Throughout this document, values are a machine-learned model's estimates of what the named functional would produce, not calculations or measurements. Some random noise has been added.

The ML-r2SCAN functional places the work of separation for the Au(001)/PtCoO2(01-12) (delafossite structure) stack with 9.3e14 Mn atoms per square centimetre between the layers (remark: not checked against measurements) at 2.30 J/m².
Density functional theory with ML-HSE06 puts the pair binding strength (energy by which the neutral pair lies below its separate neutral constituents) for an interstitial Cl atom paired with a single Ba atom replacing Ca at nearest-neighbour distance in fluorite CaF2 at 1.3 eV.
For the B_Si substitutional defect at the junction of La (fcc) and SiGe(110) (remark: an idealized interface), the ML-r2SCAN segregation energy (negative when the best interface site is more stable than a site inside the semiconductor) is -0.6 eV.
As for Sn substituting for Si at an interface site in the YPb2/Si(111) stack (remark: an idealized interface), the interfacial dopant segregation energy with ML-r2SCAN comes out at -0.67 eV.
With exchange and correlation described by ML-HSE06, the total binding energy (fully separated minus clustered, neutral charge states throughout) for a vacancy whose nearest neighbours include three C and one Be in Ge (Fd-3m) is 1.0 eV.
Turning to a complex of the Zn_i defect and one Re atom in place of a host Ge atom at nearest-neighbour separation in Ge (Fd-3m), the ML-HSE06 binding energy (separated minus paired, all defects neutral) amounts to 2.5 eV.
At the ML-HSE06 level, the complex binding energy (sum of the two neutral formation energies minus that of the neutral pair) for a complex of S at a site normally held by Si and Ti at an interstitial site at nearest-neighbour separation in Si is 1.1 eV.
